Estimates, from a fitted model

For each compound: ML-estimated volume per atom [Å³]; ML-estimated highest Γ-point phonon frequency [meV]; ML-estimated Debye temperature [kelvin]; ML-estimated bulk modulus [GPa]
Cd6Y: 22.4, 22, 232, 62
Zn2VHO5: 11.29, 260, 391, 81
NaC4O3N2K4Br: 19.66, 240, 241, 19.6
Y2NaKS4: 24.1, 36, 333, 48.2
Pd3LaRb2S6: 24.5, 46, 209, 32.0
RbTeOCl3: 27.7, 82, 145, 12.5
PrH11I2O6 (P-1): 13.22, 400, 225, 21.1
VNO: 11.26, 120, 542, 119
Mo2Sr4Cs2Se2O13: 17.84, 110, 254, 42.8
YPd: 21.6, 16, 244, 92
Mn3La2Cu9Sb7: 19.21, 27, 251, 76
AgHf2C: 16.27, 71, 285, 156
Tb0.15Yb0.85O: 14.44, 49, 359, 126
EuAgBS3: 20.6, 93, 226, 44.8
Cu0.89Si0.04Ge2.56P2.5 (F-43m): 19.47, 52, 370, 69
Cd2H2O3: 11.02, 330, 294, 61
Cs2Rb4Pr4S9 (C2/m): 32.0, 34, 214, 33.4
CoMg2H20N2F8O6: 8.57, 360, 445, 30.8
KAlVHO5: 12.31, 220, 477, 54
CuH6C6BrVO4: 11.84, 410, 281, 17.1
CsYbTe2: 38.0, 17, 138, 29.8
SrAl2As2 (P2/m): 24.5, 49, 338, 61
Ga0.8Fe0.2CuP2Cl4: 24.7, 62, 189, 18.4
Ta0.2Nb0.8ClF8: 15.68, 110, 179, 11.1
YbAl5Rh: 17.56, 47, 420, 105
GaCuBaF7 (#13): 13.17, 82, 326, 51
Dy4H9PO13: 9.90, 350, 419, 93
Br2C2KO: 23.3, 220, 155, 9.9
ZrEuCsO4 (#57): 16.95, 87, 315, 83
Zn3H48C4N2O30: 8.75, 440, 339, 21.6
PbLu2S4: 23.5, 38, 231, 66
MgTl3: 26.2, 18, 104, 36.4